* SrSnO₃/PbZr₀.₇₅Hf₀.₂₅O₃ heterostructure, strained to GdScO₃ (001): an ML model of a dielectric-dependent hybrid + SOC (remark: this method failed a lab check) barrier height for electrons going from SrSnO₃ to PbZr₀.₇₅Hf₀.₂₅O₃ 0.08 eV
* HfSi on top of GaN(101̄0): ML-r2SCAN interfacial energy σ 0.95 J m⁻²
* Ga2 Ge2 O7 in C2/m, P_Ge: ML-r2SCAN with HSE06 band edges (remark: further charges may be stable) (+/0) level relative to the valence band maximum 4.56 eV
* a-ScCaZrON (30.4 at.% Sc, 7.6 at.% Ca, 6.7 at.% Zr, 32.6 at.% O and 22.7 at.% N): ML-r2SCAN+rVV10 (remark: a learned potential made the glass) energy of formation -2.82 eV/atom
* As1 Mg1 P1 Si1 in Cc, Cuᵢ, growth conditions giving the lowest defect formation energy: ML-r2SCAN with HSE06 band edges (remark: further charges may be stable) formation energy ΔEf with the Fermi level at the center of the bandgap 1.13 eV
* CuSb in P21/m, (001) surface: an ML model of the study of adsorption in HSE06 (starting from r2SCAN's structures) hybrid-DFT (HSE06) adsorption energy for *O 1.68 eV
* Ba(110) on SrMoO4(001) (scheelite structure): ML-r2SCAN+rVV10 with HSE06 band edges Ec − EF at the interface 0.37 eV
* amorphous Si63Hf37 oxide: ML-r2SCAN+rVV10 (remark: a learned potential made the glass) energy of formation -3.20 eV/atom
* As2 Si1 Te4 in P4₂/m: ML-r2SCAN and r2SCAN+rVV10 optical permittivity ε_opt 9.1
* In0.25Ga0.75As0.0625P0.9375/Al0.5625Ga0.4375As on GaAs(001): ML-HSE06 + SOC (remark: this method failed a lab check) barrier height for electrons going from In₀.₂₅Ga₀.₇₅As₀.₀₆₂₅P₀.₉₃₇₅ to Al₀.₅₆₂₅Ga₀.₄₃₇₅As 0.10 eV
* Ag1 Ga3 Mg1(101̄) slab in P2₁/m: ML-r2SCAN surface formation energy 0.65 J m⁻²
* hexagonal Li₃As(0001) with a hexagonal Hf₂S(101̄2) overlayer: ML-r2SCAN+rVV10 (remark: this method failed a lab check) work of separation 1.41 J m⁻²
* C5H11CuCl3O3 in P-1: ML-HSE06 predicted Eg 3.21 eV
* Co2 Cu1 Hf2 Li1 Sn2 in R3m, neutral V_Co, under cobalt-rich conditions: ML-r2SCAN energy of formation 0.48 eV
* Fe1 Mg1 Ru1 Sn1 in F4̄3m: ML-HSE06 predicted Eg 0.00 eV
* In2 Sb2 Te5 in Cm: ML-HSEsol predicted Eg 0.00 eV